Provenance: each value below was estimated by a machine-learned model emulating the named method, and none was calculated or measured. Some random noise has been added.

For the segregation energy (energy change on moving the dopant from inside the semiconductor to its most stable interface site) for one Pd atom in an interstitial position at the interface that Si(110) forms with NiP3 (remark: an idealized interface), the ML-predicted r2SCAN value is about -1.6 eV.
Turning to the GdSi (FeB type)/SiGe(001) interface with a single Ga atom replacing Si (remark: an idealized interface), the ML-predicted r2SCAN segregation energy (dopant energy at the best interface site minus that inside the semiconductor) amounts to -0.63 eV.
As for a single Al interstitial at the plane of contact between LaPd3 and SiGe(001) (remark: an idealized interface), the bulk-to-interface segregation energy with ML-predicted r2SCAN comes out at -3.7 eV.
For a system consisting of Mo at an interstitial site at the interface of Si(111) with an overlayer of Ru (remark: an idealized interface), the ML-predicted r2SCAN segregation energy (final minus initial energy as the dopant leaves the semiconductor interior for the best interface site) is -2.3 eV.
With ML-predicted r2SCAN, the segregation energy for Ca5Ge3 on SiGe(110) with As on a host lattice site at the interface (remark: an idealized interface) is -2.8 eV.
ML-predicted r2SCAN | Zn on the Si sublattice at the buried interface of BeAu-covered Si(111) (remark: an idealized interface) | segregation energy per dopant atom | -1.5 eV
The ML-predicted r2SCAN data give the dopant segregation energy (best interface site relative to the semiconductor interior, negative if the interface is preferred) for one H atom in an interstitial position at the interface that Si(111) forms with Mo3Ge (remark: an idealized interface) as -1.55 eV.
Checked the ML-predicted r2SCAN interface segregation energy (lowest-energy interface site minus semiconductor bulk site) for an interface between Cr and Ge(001) containing Mg at a site normally held by Ge (remark: an idealized interface) and got -1.96 eV.
We report the ML-predicted r2SCAN segregation energy (dopant energy at the best interface site minus that inside the semiconductor) for a single Mo interstitial at the junction of NbCr2 and Si(001) (remark: an idealized interface) as about -3.60 eV.
Note that the ML-predicted r2SCAN interface segregation energy for Ga substituting for Si at the interface of LaGe on Si(001) (remark: an idealized interface) is -1.37 eV.
Our ML-predicted r2SCAN estimate of the segregation energy (energy change on moving the dopant from inside the semiconductor to its most stable interface site) for one Ag atom in an interstitial position at the interface between Re (hcp) and Si(110) (remark: an idealized interface) is about -1.54 eV.
For one Li atom in an interstitial position at the boundary between Si(110) and a film of ErSi (remark: an idealized interface), ML-predicted r2SCAN gives the interfacial segregation energy (energy at the preferred interface site, taking the semiconductor interior as zero) as -0.3 eV.
We report the ML-predicted r2SCAN interfacial dopant segregation energy for substitutional Al at the plane of contact between Cd and Si(111) (remark: an idealized interface) as about -1.06 eV.
Result for Sb substituting for Si in the interfacial region of PdGa (relaxed from COD 8103055)/Si(110) (remark: an idealized interface), ML-predicted r2SCAN level, segregation energy per atom (most stable interface position minus a position inside the semiconductor): -1.6 eV.
This section concerns the Lu3Si5 (AlB2 type with ordered vacancies)/Ge(001) heterointerface hosting an extra N atom between lattice sites (remark: an idealized interface), whose interface segregation energy (referenced to the dopant inside the semiconductor, negative if the best interface site attracts it) in ML-predicted r2SCAN is -2.91 eV.
Note that the ML-predicted r2SCAN solute segregation energy (energy with the dopant at its preferred interface site less that with it in the semiconductor) for one Hf atom in an interstitial position at the interface that Si(001) forms with Pt (remark: an idealized interface) is -4.8 eV.
Applied to one B atom in an interstitial position at the junction of Ir2Si and SiGe(001) (remark: an idealized interface), ML-predicted r2SCAN gives the segregation energy (best interface site versus semiconductor bulk, negative values favour pile-up) as about -2.4 eV.
